Within ML-r²SCAN, ordered Hf0.6Zr0.4ThO4 (No. 2) is found to have a bulk elastic modulus of 193 GPa.

Y6As2P3S (No. 12) was studied in ML-r²SCAN, where its bulk elastic modulus equals 89 GPa.

Zr4IrPd3 (Pm) was studied in ML-r²SCAN, where its bulk elastic modulus equals 152 GPa.

Co3Cr4(PO4)6 (No. 2) was studied in ML-r²SCAN+U, where its bulk elastic modulus equals 148 GPa.

Within ML-r²SCAN, PaW (No. 63) is found to have a bulk elastic modulus of 165 GPa.

Within ML-r²SCAN+rVV10, Sc5GaBi4 (No. 12) is found to have a bulk elastic modulus of 65 GPa.

Within ML-r²SCAN, Sc2Zr2BiSb (No. 107) is found to have a bulk elastic modulus of 85 GPa.

Sr3NiMg2O6 (No. 47) was studied in ML-r²SCAN, where its bulk elastic modulus equals 113 GPa.

Within ML-r²SCAN, Mg2Cr5B3 (No. 139) is found to have a bulk elastic modulus of 104 GPa.

Within ML-r²SCAN+rVV10, Y7Ga2Sn2 (No. 55) is found to have a bulk elastic modulus of 63 GPa.

Within ML-r²SCAN, Dy6RuCd5 (No. 65) is found to have a bulk elastic modulus of 67 GPa.

CdTh5S4 (No. 166) was studied in ML-r²SCAN, where its bulk elastic modulus equals 101 GPa.